Estimates from a network trained on simulations for real and hypothetical materials (not first-principles results).

When a film of YPt$_2$ on Si (110), with interfacial Te is calculated with ML-r2SCAN meta-GGA, the interface energy is 0.2 J/m².

When a film of TaS$_2$ on diamond (111) is calculated with ML-r2SCAN meta-GGA, the interface energy is 3.2 J/m².